Tc6Cu4Sr7O21 [#69]; ML-r2SCAN+U; estimated bandgap 0.5 eV
TiRu(100) (Pm-3m)/BaTiO3(010) (Amm2) Schottky contact; ML-r2SCAN+rVV10 with HSE06 band edges (remark: this method failed a lab check); n-type barrier height 0.2 eV